A fitted model's guesses (not calculations).

compound & space group & method & remark & estimated band gap [eV] \\
\hline
La1 Na5 O16 W4 & I4₁/a, #88 & ML-DFT-HSE06 & - & 6.34 \\
Ba3 Se5 Si3 Sn1 & P2₁2₁2, #18 & ML-DFT-HSE06 & - & 1.60 \\
Ca1 La4 Mo2 O12 Sr1 & Cc, #9 & ML-DFT-HSE06 & - & 1.89 \\
Ga5 O14 Sn1 Y3 & P321, #150 & ML-DFT-HSE06 & - & 5.08 \\
La2 Ru2 Si2 Zr1 & Pm, #6 & ML-DFT-HSE06 & - & 0.00 \\
Bi1 C4 Cs1 N4 S4 & P2₁2₁2, #18 & ML-DFT-HSE06 & - & 3.56 \\
Cu1 Fe1 O6 Sc2 & Ibca, #73 & ML-DFT-HSE06 & - & 1.99 \\
Am1 Fr4 O5 & C2, #5 & ML-DD-RSH-CAM with spin-orbit coupling & - & 3.75 \\
K1 O6 Si2 V1 & Pnma, #62 & ML-DFT-HSE06 & - & 3.39 \\
As2 S1 Te2 & R-3m, #166 & ML-G0W0 with spin-orbit coupling & - & 0.67 \\
Ni2 O3 & R-3, #148 & ML-DFT-HSE06 & - & 1.89 \\
Sr2CuH7 & C2/c & ML-DFT-HSE06 & - & 2.82 \\
Tb2Au2As & P4/mbm & ML-DFT-HSE06 & 4f levels left out & 0.00 \\
Ge5 O12 Pb1 & P-31m, #162 & ML-DFT-HSE06 & - & 2.28 \\
K2 O4 U1 & Pccn, #56 & ML-DFT-HSE06 & - & 3.98 \\
Al9 Mg1 Ni3 & C2/m, #12 & ML-DFT-HSE06 & - & 0.00 \\